Approximate values: calculated results with some random noise added.

For amorphous La0.6Y0.4O1.5 on 4H-SiC (remark: a learned potential made the glass; this method failed a lab check: barrier for electrons), the approximate r2SCAN with hybrid band edges electron barrier is about 0.15 eV.
Turning to the F_O-v_La complex in hexagonal lanthanum(III) oxide (remark: the host may rearrange around F_O–v_La(0); F_O–v_La can rearrange into a lower defect; a level of F_O(0) may be missing; the host may rearrange around v_La(0)), the approximate HSE06 binding energy (positive if they attract) (between neutral defects) amounts to 4.32 eV.
The approximate HSE06 prediction for the binding energy (positive if they attract) (C_O(-1) + Ti_Al(+1) → C_O–Ti_Al(0)) of C on O's site next to Ti on Al's site in alpha-Al2O3 (R-3c) is about 1.8 eV.
In approximate r2SCAN (VASP, on a learned potential's structure, cutoff ev: 450, mesh ang: 32, semicore: True), the segregation energy per defect associated with a Σ7(123) grain boundary in Rh with H in hole 1 and S in hole 3 and H for its roomy atom and P for its tight atom is -0.83 eV.
The entry for the fluorine interstitial at the interface between In0.5Ga0.5As and the InP(001) substrate (0.72×10¹⁴ atoms/cm²) records the approximate r2SCAN segregation energy (from the interior of InP) as about -0.12 eV.
Here the binding energy (positive if they attract) (between neutral defects) for F on O's site next to S on O's site in wurtzite ZnO (P63mc) is given by approximate HSE06 as about 0.36 eV.
For a system consisting of tin replacing germanium or silicon at the interface of Si0.5Ge0.5 grown on (001)-oriented germanium (0.78×10¹⁴ atoms/cm²) (remark: the alloy is an ordered stand-in), the approximate r2SCAN segregation energy (from the interior of Ge) is -0.09 eV.
